Neural-network predictions for possibly hypothetical materials:

Q: What does ML-r²SCAN give for ordered Ga0.875In0.125P (space group F-43m) (calculated at 300 K)?
A: The lattice thermal conductivity κ_pure of isotopically pure material is 61 W/(m·K).

Task: estimate the ML-r²SCAN result for BaAg2GeS4 (space group P-6c2).
Answer: average lattice thermal conductivity κL at 300 K without isotope scattering (Boltzmann transport equation, r2SCAN) 0.67 W/(m·K)

Task: estimate the ML-r2SCAN+U result for MnO2 (space group Fm-3m) (calculated at 300 K).
Answer: lattice thermal conductivity κ_pure of isotopically pure material 69 W/(m·K)

Task: estimate the ML-r2SCAN+rVV10 result for Ra2AmSnO6 (space group Fm-3m).
Answer: average lattice thermal conductivity κL at 300 K without isotope scattering (Boltzmann transport equation, r2SCAN) 5.0 W/(m·K)

Task: estimate the ML-r²SCAN result for ordered BiPbI0.875Cl0.125O2 (space group Cmc21) (calculated at 300 K).
Answer: lattice thermal conductivity κ_pure of isotopically pure material 0.79 W/(m·K)

Task: estimate the ML-r2SCAN+rVV10 result for K3ScAs2 (space group Ibam) (calculated at 300 K).
Answer: lattice thermal conductivity κ_pure of isotopically pure material 1.14 W/(m·K)

Task: estimate the ML-r²SCAN result for K2SrBi6S18 (space group R-3) (calculated at 300 K).
Answer: lattice thermal conductivity κ_pure of isotopically pure material 0.56 W/(m·K)

Task: estimate the ML-r²SCAN result for HgBeS2 (space group I-42d) (calculated at 300 K).
Answer: lattice thermal conductivity κ_pure of isotopically pure material 1.86 W/(m·K)